formula, space group, method, resistivity at 300 K [μΩ cm]
Ba2Au, Pnma, ML-r²SCAN, 97
arsenic(II) sulfide, No. 225, ML-PBEsol + SOC, 14
Ta2WAu, No. 225, ML-PBEsol, 28
ScTiC, No. 160, ML-r²SCAN, 37
Cr5SeS4, Imma, ML-r²SCAN, 74
Sc3RePt14, No. 12, ML-PBEsol, 37
MgHfAu2, No. 225, ML-r²SCAN, 21
CaMgAlIr, No. 13, ML-PBEsol + SOC, 30
ScMgPtAg, No. 216, ML-r²SCAN, 13
ZrMoP, P-62m, ML-r²SCAN, 52
Ru3Te2, R32, ML-PBEsol + SOC, 51
RuB3, No. 156, ML-PBEsol, 26
LuHg, No. 221, ML-PBEsol + SOC, 23
Zr3Sn5O9, No. 12, ML-r²SCAN, 25
YPdB, P-6m2, ML-r²SCAN, 28
La5Mn5Ag2Pd3, No. 139, ML-r²SCAN, 104
HfTi2S, No. 65, ML-r²SCAN, 32
Cu8Ge2PdAu9, No. 5, ML-PBEsol + SOC, 15
RhCu4, R-3m, ML-r²SCAN, 5
Ce2NdBi6Pd3, No. 156, ML-r²SCAN, 102
zirconium(IV) carbide, No. 225, ML-r²SCAN, 18
Tc9Al8Ge10, No. 25, ML-r²SCAN, 70
WFeP8, No. 163, ML-PBEsol + SOC, 69
FeGaGe2, No. 12, ML-r²SCAN, 73
Hf2MgFe3Si4, No. 187, ML-r²SCAN, 66
SrGa4, No. 139, ML-r²SCAN, 20
Al3PtCa2, P-3m1, ML-PBEsol + SOC, 32
Zr24Ge2SbP6Pd3, P1, ML-r²SCAN, 130
Mn7Pd9, No. 139, ML-r²SCAN, 13
Sc6SnN7, No. 166, ML-r²SCAN, 43
Zr2AlHf, No. 194, ML-r²SCAN, 48
La3ScZrN5, No. 10, ML-PBEsol + SOC, 40